Estimated by a model fitted to DFT

the interface between nickel(111) and molybdenum dioxide (−101) was studied in ML-r²SCAN+rVV10 (remark: this method has passed no lab check, and failed one on pairs that react), where its interface separation energy equals 1.8 J m⁻².